1. Si0.53125Ge0.46875/GaAs0.625P0.375 on In0.5625Ga0.4375P(110): ML-HSE06+SOC (remark: this method failed a lab check) VBM of Si0.53125Ge0.46875 relative to GaAs0.625P0.375 0.33 eV
2. Si/In0.1875Al0.8125As0.25P0.625Sb0.125 on GaAs(110): ML-HSE06+SOC (remark: this method failed a lab check) VBM of Si relative to In0.1875Al0.8125As0.25P0.625Sb0.125 0.32 eV
3. AlAs/Al0.4375Ga0.5625As0.8125Sb0.1875 on GaAs(001): ML-HSE06+SOC (remark: this method failed a lab check) VBM of AlAs relative to Al0.4375Ga0.5625As0.8125Sb0.1875 -0.69 eV
4. interface of InAs1−xPx (x = 0.625) with In0.125Ga0.875As0.6875Sb0.3125 on a (001) AlP substrate: ML-HSE06+SOC (remark: this method failed a lab check) VBM of InAs0.375P0.625 relative to In0.125Ga0.875As0.6875Sb0.3125 -0.57 eV
5. interface of In0.5Ga0.5As0.9375Sb0.0625 with In0.875Ga0.125As0.75P0.25 on a (001) GaAs substrate: ML-HSE06+SOC (remark: this method failed a lab check) VBM of In0.5Ga0.5As0.9375Sb0.0625 relative to In0.875Ga0.125As0.75P0.25 0.13 eV
6. interface of HgxCd1−xS (x = 0.5) with CdxMg1−xS (x = 0.5) on a (001) GaSb substrate: ML-HSE06+SOC (remark: this method failed a lab check) VBM of Hg0.5Cd0.5S relative to Cd0.5Mg0.5S 0.60 eV
7. interface of InxGa1−xAs (x = 0.875) with In0.375Al0.625As0.8125Sb0.1875 on a (001) In0.25Al0.75As0.25Sb0.75 substrate: ML-HSE06+SOC (remark: this method failed a lab check) VBM of In0.875Ga0.125As relative to In0.375Al0.625As0.8125Sb0.1875 0.01 eV
8. interface of indium phosphide with AlP1−xSbx (x = 0.5625) on a (110) InP substrate: ML-HSE06+SOC (remark: this method failed a lab check) VBM of InP relative to AlP0.4375Sb0.5625 -0.41 eV
9. In0.375Ga0.625As0.875Sb0.125/Al0.375Ga0.625As0.625Sb0.375 on GaSb(001): ML-HSE06+SOC (remark: this method failed a lab check) VBM of In0.375Ga0.625As0.875Sb0.125 relative to Al0.375Ga0.625As0.625Sb0.375 0.00 eV
10. interface of zinc selenide with In0.6875Al0.3125As0.5625P0.4375 on a (001) GaAs substrate: ML-HSE06+SOC (remark: this method failed a lab check) VBM of ZnSe relative to In0.6875Al0.3125As0.5625P0.4375 -0.74 eV
11. interface of AlxGa1−xN (x = 0.6875) with InxAl1−xN (x = 0.375) on a (10−10) In0.125Ga0.875N substrate: ML-HSE06+SOC (remark: this method failed a lab check) VBM of Al0.6875Ga0.3125N relative to In0.375Al0.625N -0.22 eV
12. interface of In0.1875Ga0.8125P0.8125Sb0.1875 with AlxGa1−xAs (x = 0.625) on a (001) GaAs substrate: ML-HSE06+SOC (remark: this method failed a lab check) VBM of In0.1875Ga0.8125P0.8125Sb0.1875 relative to Al0.625Ga0.375As 0.31 eV
13. InAs0.875Sb0.125/GaSb on InP(001): ML-HSE06+SOC (remark: this method failed a lab check) VBM of InAs0.875Sb0.125 relative to GaSb -0.50 eV
14. interface of AlxGa1−xAs (x = 0.5625) with Al0.25Ga0.75As0.75Sb0.25 on a (001) GaAs substrate: ML-HSE06+SOC (remark: this method failed a lab check) VBM of Al0.5625Ga0.4375As relative to Al0.25Ga0.75As0.75Sb0.25 -0.60 eV
15. In0.125Al0.875N/In0.25Al0.125Ga0.625N on GaN(0001): ML-HSE06+SOC (remark: this method failed a lab check) VBM of In0.125Al0.875N relative to In0.25Al0.125Ga0.625N -0.62 eV
16. interface of ZnxCd1−xSe (x = 0.5625) with InxGa1−xP (x = 0.875) on a (110) GaAs0.375P0.625 substrate: ML-HSE06+SOC (remark: this method failed a lab check) VBM of Zn0.5625Cd0.4375Se relative to In0.875Ga0.125P -0.42 eV
17. interface of AlAs1−xSbx (x = 0.5) with AlAs1−xSbx (x = 0.75) on a (001) InAs substrate: ML-HSE06+SOC (remark: this method failed a lab check) VBM of AlAs0.5Sb0.5 relative to AlAs0.25Sb0.75 -0.09 eV
18. interface of AlxGa1−xAs (x = 0.125) with Si1−xGex (x = 0.6875) on a (001) GaAs substrate: ML-HSE06+SOC (remark: this method failed a lab check) VBM of Al0.125Ga0.875As relative to Si0.3125Ge0.6875 -0.41 eV
19. interface of Zn0.5625Cd0.0625Mg0.375S0.125Te0.875 with AlAs1−xSbx (x = 0.75) on a (001) GaSb substrate: ML-HSE06+SOC (remark: this method failed a lab check) VBM of Zn0.5625Cd0.0625Mg0.375S0.125Te0.875 relative to AlAs0.25Sb0.75 -0.64 eV
20. interface of Cd0.5Mg0.5S0.9375Se0.0625 with Zn0.0625Cd0.5625Mg0.375Se on a (001) Zn0.625Cd0.375Se substrate: ML-HSE06+SOC (remark: this method failed a lab check) VBM of Cd0.5Mg0.5S0.9375Se0.0625 relative to Zn0.0625Cd0.5625Mg0.375Se -0.70 eV
21. interface of AlxGa1−xAs (x = 0.5625) with GaAs1−xSbx (x = 0.1875) on a (001) InP substrate: ML-HSE06+SOC (remark: this method failed a lab check) VBM of Al0.5625Ga0.4375As relative to GaAs0.8125Sb0.1875 -0.44 eV
22. Hg0.6875Cd0.3125S0.8125Se0.1875/MgSe on InP(001): ML-HSE06+SOC (remark: this method failed a lab check) VBM of Hg0.6875Cd0.3125S0.8125Se0.1875 relative to MgSe 0.85 eV
23. interface of gallium antimonide with InxAl1−xSb (x = 0.0625) on a (110) InAs substrate: ML-HSE06+SOC (remark: this method failed a lab check) VBM of GaSb relative to In0.0625Al0.9375Sb 0.36 eV
24. interface of InxGa1−xAs (x = 0.375) with GaP1−xSbx (x = 0.6875) on a (110) GaAs substrate: ML-HSE06+SOC (remark: this method failed a lab check) VBM of In0.375Ga0.625As relative to GaP0.3125Sb0.6875 -0.56 eV
25. interface of InAs1−xPx (x = 0.3125) with aluminum antimonide on a (001) InP substrate: ML-HSE06+SOC (remark: this method failed a lab check) VBM of InAs0.6875P0.3125 relative to AlSb -0.48 eV
26. interface of indium arsenide with InAs1−xPx (x = 0.5625) on a (001) GaSb substrate: ML-HSE06+SOC (remark: this method failed a lab check) VBM of InAs relative to InAs0.4375P0.5625 0.12 eV
27. In0.25Al0.3125Ga0.4375As0.6875Sb0.3125/GaAs on InP(001): ML-HSE06+SOC (remark: this method failed a lab check) VBM of In0.25Al0.3125Ga0.4375As0.6875Sb0.3125 relative to GaAs 0.00 eV
28. interface of InxAl1−xN (x = 0.0625) with InxAl1−xN (x = 0.125) on a (0001) GaN substrate: ML-HSE06+SOC (remark: this method failed a lab check) VBM of In0.0625Al0.9375N relative to In0.125Al0.875N -0.10 eV
29. interface of AlxGa1−xSb (x = 0.4375) with InxGa1−xAs (x = 0.625) on a (001) InAs substrate: ML-HSE06+SOC (remark: this method failed a lab check) VBM of Al0.4375Ga0.5625Sb relative to In0.625Ga0.375As 0.31 eV
30. interface of InxGa1−xAs (x = 0.25) with Si0.6875Ge0.25Sn0.0625 on a (001) Si0.25Ge0.75 substrate: ML-HSE06+SOC (remark: this method failed a lab check) VBM of In0.25Ga0.75As relative to Si0.6875Ge0.25Sn0.0625 0.06 eV
31. InAs0.9375Sb0.0625/In0.6875Al0.3125As0.5Sb0.5 on InAs(001): ML-HSE06+SOC (remark: this method failed a lab check) VBM of InAs0.9375Sb0.0625 relative to In0.6875Al0.3125As0.5Sb0.5 -0.21 eV
32. interface of AlxGa1−xN (x = 0.1875) with InxAl1−xN (x = 0.375) on a (0001) Al0.9375Ga0.0625N substrate: ML-HSE06+SOC (remark: this method failed a lab check) VBM of Al0.1875Ga0.8125N relative to In0.375Al0.625N -0.28 eV